{"compound": "Ga4N3P", "space_group": "P-43m", "system": "P on N's site, in the growth that favours it most", "method": "ML-r2SCAN+rVV10 with HSE06 band edges", "remark": "further charges may be stable", "formation energy with Fermi level in mid gap [eV]": 1.7}
{"compound": "Ge0.875Si0.125/Ga0.1875Al0.8125As heterojunction, strained to GaAs (110)", "method": "ML-HSE06 + SOC", "remark": "this method failed a lab check", "electron barrier from the first layer into the second [eV]": 0.1}